Machine-learning estimates, not calculations

compound & symmetry & case & functional & result \\
\hline
4H-SiC & P63mc & Ga on the C sublattice with a single Ru atom replacing Si as its nearest neighbour & ML-HSE06 & E_B (neutral) 2.01 eV \\
beta-Si3N4 & - & P on the Si sublattice and interstitial Na on neighbouring sites & ML-predicted HSE06 & binding energy of the pair in charge state -2 2.52 eV \\
zinc-blende ZnSe & - & lithium replacing a zinc atom paired with a Fe_i interstitial & surrogate HSE06 & binding energy with pair and constituents neutral 2.28 eV \\
2H-WSe2 & - & silicon substituting for selenium beside indium replacing a tungsten atom & surrogate HSE06 & energy released by the reaction In_W(-1) + Si_Se(0) → In_W–Si_Se(-1) 0.35 eV \\
bulk 2H-WS2 & - & nearest-neighbour configuration of one Li atom in an interstitial position and the V_W defect & surrogate HSE06 & Fermi-level-dependent binding energy at the conduction band's bottom 2.08 eV \\
monoclinic HfO2 & P21/c & substitutional Si on the Hf site immediately neighbouring one Be atom in place of a host Hf atom & ML-predicted HSE06 & defect-pair binding energy for Be_Hf(-2) + Si_Hf(-1) → Be_Hf–Si_Hf(-3) 0.35 eV \\
hexagonal La2O3 & P-3m1 & C on La's site next to interstitial F & ML-HSE06 & binding energy at E_F = the conduction band's bottom -0.14 eV \\
HfZrO4 & Pc & vacant O site and Al occupying one Hf site side by side, an ordered alloy & ML-HSE06 & binding energy (positive if they attract) (Al_Hf(-1) + v_O(0) → Al_Hf–v_O(-1)) 0.21 eV \\
2H-MoS2 & - & As-on-S substitution in the first coordination shell of O substituting for S & estimated HSE06 & binding energy (positive if they attract) (Fermi level at the valence band's top) 0.06 eV \\
zinc-blende SiGe & - & nearest-neighbour configuration of one F atom in an interstitial position and interstitial Be, an ordered alloy & ML-predicted HSE06 & binding energy (positive if they attract) (Be_i(0) + F_i(-1) → Be_i–F_i(-1)) 0.41 eV \\
zinc-blende GaP & F-43m & Nb on Ga's site next to interstitial N & ML-HSE06 & binding energy for Nb_Ga(+1) + N_i(-1) → Nb_Ga–N_i(0) 1.16 eV \\
zinc-blende GaAs & - & first-neighbour pair formed by Ge at a site normally held by Ga and C on the Ga sublattice & surrogate HSE06 & charge-neutral pair binding energy 0.48 eV \\
theta-Al2O3 & C2/m & F-on-O substitution next to C on the O sublattice & surrogate HSE06 & binding energy (attraction positive) for C_O(-1) + F_O(+1) → C_O–F_O(0) 0.96 eV \\
cuprite Cu2O & - & 1NN complex of Cl at an interstitial site with the N-on-O substitution & estimated HSE06 & binding energy (attraction positive) for N_O(0) + Cl_i(+1) → N_O–Cl_i(+1) 0.99 eV \\
diamond cubic Si & Fd-3m & Bi_Si-Cu_i pair & surrogate HSE06 & binding energy for E_F pinned at the conduction band's bottom 0.31 eV \\
InGaZnO4 & P2/m & one Al atom in place of a host Zn atom as a nearest neighbour of one Hf atom in place of a host Ga atom, an ordered alloy & estimated HSE06 & energy lowering upon pairing, Al_Zn(+1) + Hf_Ga(+1) → Al_Zn–Hf_Ga(+2) -0.22 eV \\
In0.5Ga0.5As, with In and Ga in alternate (001) planes (the real alloy is mostly random) & - & V_In defect and substitutional Ti on the In site on neighbouring sites & estimated HSE06 & energy lowering upon pairing, Ti_In(+1) + v_In(-2) → Ti_In–v_In(-1) 0.68 eV \\
wurtzite AlN & - & one Cl atom in an interstitial position directly beside As substituting for Al & ML-HSE06 & neutral complex dissociation energy 1.46 eV \\
zircon (ZrSiO4) & - & Hf at a Si site next to a La_Zr substitution & ML-HSE06 & neutral binding energy 0.12 eV \\
zinc-blende AlAs & F-43m & Cl_i-Ni_i pair & ML-HSE06 & binding energy (positive if they attract) (between neutral defects) 0.48 eV \\
monoclinic ZrO2 & - & Ba on Zr's site next to Cl on O's site & ML-estimated HSE06 & energy released by the reaction Ba_Zr(-2) + Cl_O(0) → Ba_Zr–Cl_O(-2) 0.89 eV \\
hafnon, HfSiO4 & - & K_Hf substitution beside B substituting for Si & estimated HSE06 & fixed-charge binding energy (q = -1) 1.62 eV \\
bixbyite Sc2O3 & - & single Na interstitial directly beside one As atom in place of a host Sc atom & ML-HSE06 & reaction energy gain for As_Sc(+2) + Na_i(+1) → As_Sc–Na_i(+3) -0.04 eV \\
zinc-blende InP & F-43m & 1NN complex of the Fe_i defect with Si on the P sublattice & ML-predicted HSE06 & energy gain upon Si_P(-1) + Fe_i(+1) → Si_P–Fe_i(0) 0.57 eV \\
α-quartz SiO2 & - & P substituting for Si and a single Li interstitial on neighbouring sites & ML-HSE06 & binding energy (positive if they attract) (Fermi level at mid-gap) -1.33 eV \\
quartz-type GeO2 & - & As on Ge's site next to B on Ge's site & ML-estimated HSE06 & binding energy (positive if they attract) (As_Ge(+1) + B_Ge(-1) → As_Ge–B_Ge(0)) 0.87 eV \\
wurtzite GaN & - & single Se atom replacing N and Na at an interstitial site on neighbouring sites & surrogate HSE06 & Fermi-level-dependent binding energy at the conduction band's bottom -0.35 eV \\
wurtzite ZnO & - & nearest-neighbour pair of Cu substituting for Zn and a single C atom replacing O & ML-HSE06 & binding energy (positive if they attract) (Fermi level at mid-gap) 0.6 eV \\
rutile TiO2 & - & Be substituting for Ti and Br at a site normally held by O side by side & ML-predicted HSE06 & binding energy (positive if they attract) (Fermi level at mid-gap) 0.92 eV \\
rock-salt MgO & - & 1NN complex of one F atom in place of a host O atom with Zr occupying one Mg site & estimated HSE06 & pair binding energy at total charge +2 -0.48 eV \\
fluorite CeO2 & - & complex of Si substituting for Ce and a missing Ce atom & surrogate HSE06 & complex binding energy, Si_Ce(0) + v_Ce(-4) → Si_Ce–v_Ce(-4) 0.94 eV \\
wurtzite BeO & - & Ta atom occupying a Be site beside a C_O substitution & ML-HSE06 & binding energy (positive if they attract) (C_O(+2) + Ta_Be(+3) → C_O–Ta_Be(+5)) -1.85 eV \\